| Formula | Symmetry | Functional | ε(0) |
|---|---|---|---|
| Y(NH3)Br3 | P-1, triclinic | ML-r2SCAN and r2SCAN+rVV10 | 6.1 |
| Sr2YAlS5 | Cmc21 | ML-DFT (r2SCAN) | 12 |
| Ba2TaN3 | Pccm | ML-hybrid DFT (HSE06) | 18 |
| Mg3Be8Al6Si2N16 | P-3m1, trigonal | ML-DFT (r2SCAN) | 11 |